Estimates for ideal, clean interfaces

Calculations on ε-Cu15Si4(110) on top of cubic RbBr(110) with ML-r²SCAN+rVV10 (remark: this method failed a lab check: work of separation) yield a work of separation of 0.62 J/m².